Estimates for ideal, clean interfaces

Crystal, Method, Remark, Interfacial work of separation [J m⁻²]
I41md NbP(001)/Pnma HfSi(110), surrogate r2SCAN+rVV10, -, 3.46
Pnma Ir2Si(100) on P21/m ZrSe3(001), surrogate r2SCAN+rVV10, this method failed a lab check: work of separation, 1.91
Im-3m Nb(110) on Pm-3m TbZn(100), surrogate r2SCAN+rVV10, -, 3.31
P6/mmm YSi2(10-10)/I-42d MgGeP2(001), surrogate r2SCAN+rVV10, this method failed a lab check: work of separation, 1.75
Fm-3m Li3Sb(110)/P63/mmc LiO(10-12), surrogate r2SCAN+rVV10, -, 1.49
P63/mmc Ru(10-10)/Pnna SnWO4(010), surrogate r2SCAN+rVV10, this method failed a lab check: work of separation, 1.33
P63/mmc V2AlC(0001)/P63/mmc La(0001), surrogate r2SCAN+rVV10, -, 3.14
Im-3m W(110)/Cmcm Pd3S(001), surrogate r2SCAN+rVV10, -, 3.57
Immm CsS(010) on I-42d SiO2(101), surrogate r2SCAN+rVV10, -, 1.74
Pm-3m YAg(110)/Cmcm ZrSi2(010), surrogate r2SCAN+rVV10, -, 3.21
Fm-3m LaH2(111)/P-3m1 Nd2O2S(0001), surrogate r2SCAN+rVV10, this method failed a lab check: work of separation, 1.57
P-3m1 TiTe2(0001)/P63/mmc MgMoN2(0001), surrogate r2SCAN+rVV10, this method failed a lab check: work of separation, 1.35
P21/m MoTe2(001) on P6/mmm BaAg5(11-21), surrogate r2SCAN+rVV10, -, 0.88
I4/mmm In(110)/P63/mmc Mg(10-11), surrogate r2SCAN+rVV10, -, 1.27
Ga(010)–δ-MoN-type MoN(10−11) interface, surrogate r2SCAN+rVV10, "this method has passed no lab check, and failed one on pairs that react", 2.47
Sn(100)–C49-type HfSi2(101) interface, surrogate r2SCAN+rVV10, "this method has passed no lab check, and failed one on pairs that react", 1.53
I4/mcm Pt3Ge(112)/P-4m2 HgCdTe2(100) [zincblende (110)], surrogate r2SCAN+rVV10, this method failed a lab check: work of separation, 1.45
Pm-3n Nb3Au(100) on Pm-3m CsPbCl3(100), surrogate r2SCAN+rVV10, this method failed a lab check: work of separation, 1.57
Fm-3m Co2FeAl(100)/Fdd2 Y3Ge5(001), surrogate r2SCAN+rVV10, -, 4.57
P4/mmm MnGa(001)/Fm-3m Co2MnAl(100), surrogate r2SCAN+rVV10, -, 4.92
I4/mmm BaO2(110)/R-3 Y6WO12(11-20), surrogate r2SCAN+rVV10, -, 1.1
Im-3m Nb(100)/I4/mmm Gd2BiO2(001), surrogate r2SCAN+rVV10, -, 3.2
P63/m Ti3Se4(10-10) on 4H SiC(11-20), surrogate r2SCAN+rVV10, this method failed a lab check: work of separation, 1.5
Immm RbO(001)/Pnma CaZrO3(001), surrogate r2SCAN+rVV10, -, 0.26
Cmc21 Rb2Se3(110)/Cmcm InI(010), surrogate r2SCAN+rVV10, -, 0.26
P63/mmc Os(10-10) on R-3m Sb2Te3(0001), surrogate r2SCAN+rVV10, this method failed a lab check: work of separation, 1.81
Pnma CaSnO3(010)/R-3m CuAlO2(01-12), surrogate r2SCAN+rVV10, -, 1.71
R-3m AgScO2(01-12)/P-4m2 CdZnTe2(001) [zincblende (100)], surrogate r2SCAN+rVV10, -, 0.7
Ga(010)–ZrO2(100) (polar orthorhombic hafnia type) interface, surrogate r2SCAN+rVV10, this method failed a lab check: a work of adhesion's change between two substrates, 0.9
Pm-3m NbIr3(100) on R-3m Ti8C5(01-12), surrogate r2SCAN+rVV10, -, 4.73
P21/c MoO2(100)/P63/mmc V2AlC(0001), surrogate r2SCAN+rVV10, -, 3.76
P63/mmc Zr3Al3C5(0001)/P-3m1 SnSe2(0001), surrogate r2SCAN+rVV10, this method failed a lab check: work of separation, 1.8